Surrogate-model predictions

| Compound | Space group | Case | Functional | Remark | Result |
|---|---|---|---|---|---|
| tetragonal SrTiO3 | I4/mcm | single N atom replacing O immediately neighbouring the Zr-on-Ti substitution | ML-estimated HSE06 | shallow levels aren't counted | +2/-1 level relative to the VBM 1.59 eV |
| diamond cubic Si | Fd-3m | vanadium interstitial adjacent to substitutional B | ML-hybrid DFT (HSE06) | - | pair binding energy (p-type limit, E_F = E_v, energy cost of separating the pair) 0.96 eV |
| 4H-SiC | - | substitutional P on the C site directly beside substitutional Hf on the C site | ML-predicted HSE06 | shallow levels aren't counted | transition level above valence band (+2/+1) 1.11 eV |
| monoclinic ZrO2 | P21/c | Sn on Zr's site next to Ta on Zr's site | ML-HSE06 | - | binding energy evaluated at mid-gap 0.09 eV |
| β-Ga2O3 | - | Al on the Ga sublattice paired with a single N interstitial at nearest-neighbour distance | ML-predicted HSE06 | - | binding energy (positive if they attract) (Al_Ga(0) + N_i(-1) → Al_Ga–N_i(-1)) 0.14 eV |
| monoclinic HfO2 | P21/c | Ag_Hf-N_O pair | ML-estimated HSE06 | shallow levels aren't counted | (+4/+3) level measured from the valence band maximum 0.65 eV |
| bulk 2H-MoS2 | - | C at a site normally held by Mo adjacent to one Re atom in place of a host Mo atom | ML-estimated HSE06 | - | binding energy in the neutral charge state 1.06 eV |
| alpha-Al2O3 | R-3c | complex of the In_Al substitutional defect and one Fe atom in place of a host Al atom at nearest-neighbour separation | ML-HSE06 | shallow levels aren't counted | -2/-3 ionization level above the VBM 8.03 eV |